Estimated by a model fitted to DFT

crystal	symmetry	system	method	remark	result
zinc-blende InP	F-43m	B on In's site next to a vacancy of P	ML-HSE06	-	binding energy (positive if they attract) (B_In(0) + v_P(+1) → B_In–v_P(+1)) 0.3 eV
β-Ga2O3	-	P_Ga substitutional defect with the N_O substitutional defect as its nearest neighbour	ML-HSE06	shallow levels aren't counted	transition level for +2/+1 relative to the VBM 1.05 eV
wurtzite ZnO	-	1NN complex of one B atom in place of a host Zn atom with the C_i defect	surrogate HSE06	-	pair binding energy (B_Zn(+1) + C_i(+2) → B_Zn–C_i(+3)) 0.37 eV
Hf0.5Zr0.5O2 in hafnia's polar orthorhombic form, with Hf and Zr in alternate (001) planes	-	Mg on the Zr site paired with Ta in place of one Hf atom	ML-HSE06	-	energy gain upon Mg_Zr(-2) + Ta_Hf(-3) → Mg_Zr–Ta_Hf(-5) -0.63 eV
zinc-blende ZnSe	F-43m	1NN complex of K on the Zn sublattice with the O-on-Se substitution	surrogate HSE06	-	Fermi-level-dependent binding energy at the valence band's top 1.08 eV
β-Si3N4	P63/m	vacancy of Si next to interstitial vanadium (V, which isn't a vacancy)	ML-predicted HSE06 hybrid DFT	-	association energy for (V(Si)–vanadium(i))¹⁻ formed from V(Si)²⁻ + vanadium(i)¹⁺ (> 0 is attractive) 5.4 eV
rhombohedral LaAlO3	-	Y at a site normally held by Al with the K-on-Al substitution as its nearest neighbour	ML-estimated HSE06	-	binding energy for K_Al(0) + Y_Al(0) → K_Al–Y_Al(0) 0.23 eV
hexagonal BN	-	Be on the B sublattice adjacent to one Sc atom in place of a host B atom	ML-HSE06	shallow levels aren't counted	ε(+1/0) measured down from the conduction band edge 5.16 eV
Al2O3	R-3c	vacancy-assisted P on O sites (with V_O) with charge -1, corundum	ML-predicted r2SCAN	-	diffusion barrier 4.88 eV
ceria (CeO2)	-	nearest-neighbor pair of a Mn_i interstitial and Ca substituting for Ce	ML-estimated HSE06	shallow levels aren't counted	ε(+3/+2) − E_V 1.01 eV
zircon-type HfSiO4	-	vacant Hf site next to substitutional Se on the O site	ML-HSE06	-	charge-neutral pair binding energy 5.85 eV
baddeleyite-type hafnium oxide	-	S at the O position complexed with an interstitial vanadium atom	surrogate HSE	-	binding energy of the complex for neutral pair from neutral constituents (positive if bound) 0.5 eV